## cerium scandium boride (CeScB₄) in I4/mmm, tetragonal
ML-r2SCAN results
cohesive energy: 6.17 eV/atom

## Cu9Bi8 in P-6m2
ML-r2SCAN results
cohesive energy: 3.02 eV/atom

## Sc8PtGa2 in C2/m
ML-r2SCAN results
cohesive energy: 4.47 eV/atom

## Re-Ni compound ReNi in P-3m1, trigonal
ML-r2SCAN results
cohesive energy: 6.16 eV/atom

## Ca-In-Bi compound CaIn₃Bi₂ in C2/c, monoclinic
ML-r2SCAN+rVV10 results
cohesive energy: 2.82 eV/atom

## In₃Mn₂Ge₂B₄N₄ in P-6m2, hexagonal
ML-r2SCAN results
cohesive energy: 4.90 eV/atom

## Sn₇Ga₇TmSb₇Te₁₂ in Cmmm, orthorhombic
ML-r2SCAN+rVV10 results
cohesive energy: 3.24 eV/atom

## Rh-Pt-Sn compound RhPt₉Sn₂ in P23, cubic
ML-r2SCAN results
cohesive energy: 5.51 eV/atom

## NbNi₂O₄F in Cmc2₁, orthorhombic
ML-r2SCAN results
cohesive energy: 5.60 eV/atom

## TaSrGe₂As₃ in P222₁, orthorhombic
ML-r2SCAN results
cohesive energy: 4.20 eV/atom

## SLa2 in Cm
ML-r2SCAN+rVV10 results
cohesive energy: 5.35 eV/atom

## La3Pd5Si in Imma
ML-r2SCAN+rVV10 results
cohesive energy: 5.29 eV/atom